# Learned estimates of DFT results for known or invented materials

At the ML-r2SCAN+rVV10 level, BiSbTe [I4/mmm] shows a transverse sound speed of 1.73 km/s.